formula; functional; remark; φBn [eV]
AuGa/AlGaN2(0001); ML-r2SCAN with HSE06 band edges; this method failed a lab check; 1.74
IrSn2/GaN(10-10); ML-r2SCAN with HSE06 band edges; this method failed a lab check; 1.29
Ti2Pd/Si(110), with interfacial P; ML-r2SCAN with HSE06 band edges; this method failed a lab check; 0.35
Rh3Te2/Si(001); ML-r2SCAN with HSE06 band edges; this method failed a lab check; 0.62
PdSn/ZnS(001); ML-r2SCAN with HSE06 band edges; this method failed a lab check; 1.63
TaSi2/GaN(10-10); ML-r2SCAN with HSE06 band edges; this method failed a lab check; 0.63
ScGa2 on c-BN(110); ML-r2SCAN with HSE06 band edges; this method failed a lab check; 2.86
LaSn3 on CdS(0001); ML-r2SCAN with HSE06 band edges; this method failed a lab check; -0.20
PdGe/ZnTe(001); ML-r2SCAN with HSE06 band edges; this method failed a lab check; 1.22
TiGa3 on 4H-SiC(000-1); ML-r2SCAN with HSE06 band edges; this method failed a lab check; 1.54
Sc5Si3 on ZnSe(110); ML-r2SCAN with HSE06 band edges; this method failed a lab check; 0.41
AuSn/N-terminated diamond(001); ML-r2SCAN with HSE06 band edges; this method failed a lab check; 3.29
Nb3Pt/diamond(111); ML-r2SCAN with HSE06 band edges; this method failed a lab check; 3.94
Mo3Os/InP(001); ML-r2SCAN with HSE06 band edges; this method failed a lab check; 0.39
Sc5Si3/Si(110), with interfacial Er; ML-r2SCAN with HSE06 band edges; "this method failed a lab check; 4f levels left out"; 0.19
Gd3Si5/3C-SiC(001); ML-r2SCAN with HSE06 band edges; "this method failed a lab check; 4f levels left out"; 0.28
Ru/3C-SiC(110); ML-r2SCAN with HSE06 band edges; this method failed a lab check; 0.66
PtAl2 on 6H-SiC(000-1); ML-r2SCAN with HSE06 band edges; this method failed a lab check; 1.24
WN/ZnO(10-10); ML-r2SCAN with HSE06 band edges; this method failed a lab check; 0.05
Er2Pt on GaSb(110); ML-r2SCAN with HSE06 band edges; "this method failed a lab check; 4f levels left out"; 0.24
ScCo/Si(110); ML-r2SCAN with HSE06 band edges; this method failed a lab check; 0.28
MoNi4/Si(001); ML-r2SCAN with HSE06 band edges; this method failed a lab check; 0.55
RuB2/ZnO(10-10); ML-r2SCAN with HSE06 band edges; this method failed a lab check; -0.21
NbPt2 on AlN(0001); ML-r2SCAN with HSE06 band edges; this method failed a lab check; 3.04